Machine-learning estimates:

Formula	Symmetry	Functional	Predicted band gap E_g [eV]
Sb₁₂CoO₂₀	I23	ML-r²SCAN	1.6